Estimated by a model fitted to DFT

α-Al2O3 in R-3c, Be on Al's site next to Sn on Al's site by surrogate HSE06 => binding energy (positive if they attract) (Be_Al(0) + Sn_Al(+1) → Be_Al–Sn_Al(+1)) 0.29 eV
m-zirconium dioxide, Ge atom occupying a Zr lattice site paired with a P atom occupying an O lattice site by ML-HSE06 => binding energy (positive if they attract) (Ge_Zr(-2) + P_O(-1) → Ge_Zr–P_O(-3)) 0.11 eV
wurtzite beryllium oxide in No. 186, C atom occupying an O lattice site paired with a Nb atom occupying a Be lattice site by ML-predicted HSE06 => binding energy (positive if they attract) (C_O(-2) + Nb_Be(+1) → C_O–Nb_Be(-1)) 3.23 eV
silicon-I, Ag substitutional paired with a Ni interstitial defect by ML-estimated HSE06 => binding energy (positive if they attract) (Fermi level at the valence band's top) 0.84 eV
alpha-gallium nitride, Al atom occupying a Ga lattice site paired with a Nb atom occupying a Ga lattice site by surrogate HSE06 => binding energy (positive if they attract) (Al_Ga(0) + Nb_Ga(+2) → Al_Ga–Nb_Ga(+2)) 0 eV
monoclinic gallium(III) oxide, In atom occupying a Ga lattice site paired with a K atom occupying a Ga lattice site by ML-estimated HSE06 => binding energy (positive if they attract) (In_Ga(0) + K_Ga(-2) → In_Ga–K_Ga(-2)) -0.01 eV
hafnon (hafnium silicate), W atom occupying a Si lattice site paired with a H interstitial defect by surrogate HSE06 => binding energy (positive if they attract) (W_Si(0) + H_i(+1) → W_Si–H_i(+1)) 0.81 eV
3C-silicon carbide in No. 216, Al atom occupying a Si lattice site paired with a Fe atom occupying a Si lattice site by ML-HSE06 => binding energy (positive if they attract) (between neutral defects) 0.78 eV
zinc-blende gallium arsenide, Sn atom occupying a Ga lattice site paired with an As self-interstitial by surrogate HSE06 => binding energy (positive if they attract) (Sn_Ga(+1) + As_i(-1) → Sn_Ga–As_i(0)) 0.51 eV
wurtzite AlN in P63mc, Be on Al's site next to K on Al's site by surrogate HSE06 => binding energy (positive if they attract) (Be_Al(-1) + K_Al(-1) → Be_Al–K_Al(-2)) 0.47 eV
c-boron nitride, C atom occupying a N lattice site paired with a Zn atom occupying a B lattice site by estimated HSE06 => binding energy (positive if they attract) (between neutral defects) 1.08 eV
hexagonal lanthana, Ga atom occupying a La lattice site paired with a vacant O site by ML-estimated HSE06 => binding energy (positive if they attract) (Ga_La(0) + v_O(+2) → Ga_La–v_O(+2)) 0.61 eV
CaF2 (calcium fluoride) in No. 225, Mo atom occupying a Ca lattice site paired with a vacant F site by surrogate HSE06 => binding energy (positive if they attract) (Mo_Ca(+2) + v_F(+1) → Mo_Ca–v_F(+3)) -0.9 eV
monoclinic hafnia, N atom occupying an O lattice site paired with a Sc atom occupying a Hf lattice site by ML-predicted HSE06 => binding energy (positive if they attract) (Fermi level at the conduction band's bottom) -0.4 eV
zinc-blende SiGe, Bi atom occupying a Si lattice site paired with a P atom occupying a Si lattice site, long-range-ordered alloy by ML-HSE06 => binding energy (positive if they attract) (Fermi level at the valence band's top) -0.22 eV
α-germanium, Cr substitutional paired with a S substitutional by estimated HSE06 => binding energy (positive if they attract) (between neutral defects) 0.77 eV